# A fitted model's guesses for materials that may not exist (not calculations)

Calculations on C$_{8}$H$_{12}$Ag$_{2}$N$_{4}$O$_{6}$Se [C2/c] with ML-HSE06 yield a predicted band gap of 3.7 eV.